Estimates from a network trained on simulations for real and hypothetical materials (not first-principles results).

Calculations on monoclinic Y₆InP₂Au₃ (C2/m) with ML-r²SCAN yield a reflectance (450 nm) of 39 %.
Calculations on cubic Li₂AgSb (F4̄3m) with ML-r²SCAN yield a refractive index of 4.0.